Neural-network predictions for real and hypothetical materials:

ML-r2SCAN run on SrTeRh4O10 (P21/c, monoclinic) finished: zero point energy = 71.0 meV/atom